These calculated values have been blurred a little, so none is exact

{"formula": "bixbyite Y2O3", "case": "vacancy on the Y sublattice and Zr on the Y sublattice side by side", "xc": "approximate HSE06", "pair binding energy for a Fermi level at mid-gap [eV]": 0.93}
{"formula": "β-Ga2O3", "case": "Ti on Ga's site next to a vacancy of Ga", "xc": "approximate HSE06", "+1/0 level, VBM-referenced [eV]": 0.5}
{"formula": "hafnon, HfSiO4", "case": "H_i-H_i complex", "xc": "approximate HSE06", "+2/0 level relative to the VBM [eV]": 3.56}
{"formula": "monoclinic HfO2", "sg": "P21/c", "case": "C replacing an O atom next to a H interstitial", "xc": "approximate HSE06", "remark": "C_O–H_i(+7) may not be converged; C_O–H_i(+5) may not be converged", "location of ε(+7/+5) above the valence band edge [eV]": 1.54}
{"formula": "β-Si3N4", "sg": "P63/m", "case": "complex of substitutional C on the Si sublattice and a vacancy on the N site", "xc": "approximate HSE06", "remark": "C_Si–v_N can rearrange into a lower defect", "binding energy of the pair in charge state +1 [eV]": 2.9}
{"formula": "diamond (C)", "case": "1NN complex of the Si_C substitutional defect with a single P atom replacing C", "xc": "approximate HSE06", "remark": "the host may rearrange around P_C–Si_C(-3)", "-1/-3 charge-state transition energy above the VBM [eV]": 5.4}
{"formula": "SnO2", "case": "Zr_Sn-V_Sn pair [-4], rutile", "xc": "approximate r2SCAN", "migration barrier (in all three dimensions) [eV]": 3.44}
{"formula": "4H-SiC", "case": "empty C lattice site and Al occupying one Si site side by side", "xc": "approximate HSE06", "binding energy of the 0 complex [eV]": 1.32}